{"compound": "NaCaGa3P4", "space_group": "Pmm2", "method": "ML-r²SCAN", "modulus of elasticity [GPa]": 89}
{"compound": "CaMnSi3C2", "space_group": "P21/c", "method": "ML-r²SCAN", "modulus of elasticity [GPa]": 196}
{"compound": "RhAu4", "space_group": "R-3m", "method": "ML-r²SCAN", "modulus of elasticity [GPa]": 90}
{"compound": "V15WC8", "space_group": "Cm", "method": "ML-r²SCAN", "modulus of elasticity [GPa]": 326}
{"compound": "Cs2SnAs2", "space_group": "Ibam", "method": "ML-r²SCAN", "modulus of elasticity [GPa]": 14}
{"compound": "C15Br6Cl4O10", "space_group": "Cc", "method": "ML-r2SCAN+rVV10", "modulus of elasticity [GPa]": 15}
{"compound": "Mg2Ti2InB5", "space_group": "P-3m1", "method": "ML-r²SCAN", "modulus of elasticity [GPa]": 198}
{"compound": "Sr5Ca2La5P12", "space_group": "P1", "method": "ML-r²SCAN", "modulus of elasticity [GPa]": 81}
{"compound": "Si8V3N12", "space_group": "R-3m", "method": "ML-r²SCAN", "modulus of elasticity [GPa]": 216}
{"compound": "HoCoAl2", "space_group": "Cmcm", "method": "ML-r²SCAN", "modulus of elasticity [GPa]": 133}
{"compound": "HfTiON2", "space_group": "I4mm", "method": "ML-r2SCAN+U", "modulus of elasticity [GPa]": 140}
{"compound": "GaSnMoO6", "space_group": "P42nm", "method": "ML-r2SCAN+U", "modulus of elasticity [GPa]": 289}
{"compound": "Rb5LiAl2NHSe5", "space_group": "Cc", "method": "ML-r2SCAN+rVV10", "modulus of elasticity [GPa]": 28}
{"compound": "MgLaFeSnO5", "space_group": "Pmn21", "method": "ML-r2SCAN+U", "modulus of elasticity [GPa]": 143}
{"compound": "Zr4TaTi15Te2Se32", "space_group": "I-42d", "method": "ML-r²SCAN", "modulus of elasticity [GPa]": 68}
{"compound": "Sc11Al20ReO48", "space_group": "F222", "method": "ML-r²SCAN", "modulus of elasticity [GPa]": 292}
{"compound": "Nd4Rh7Ge6", "space_group": "C2/m", "method": "ML-r²SCAN", "modulus of elasticity [GPa]": 169}
{"compound": "CsBiMgSe3", "space_group": "P31m", "method": "ML-r2SCAN+rVV10", "modulus of elasticity [GPa]": 44}
{"compound": "Fe5Ag5Pd5Rh6Au3", "space_group": "P-42m", "method": "ML-r²SCAN", "modulus of elasticity [GPa]": 147}
{"compound": "Zn3S3O8", "space_group": "R-3m", "method": "ML-r2SCAN+U", "modulus of elasticity [GPa]": 82}
{"compound": "La2MgRh4P3", "space_group": "P-4m2", "method": "ML-r²SCAN", "modulus of elasticity [GPa]": 141}
{"compound": "K2Ti4O9 (potassium tetratitanate)", "space_group": "P-1", "method": "ML-r2SCAN+rVV10", "modulus of elasticity [GPa]": 84}
{"compound": "EuPSe3", "space_group": "P21/c", "method": "ML-r2SCAN+rVV10", "modulus of elasticity [GPa]": 47}
{"compound": "CsTi14Si14N35", "space_group": "P-3", "method": "ML-r²SCAN", "modulus of elasticity [GPa]": 127}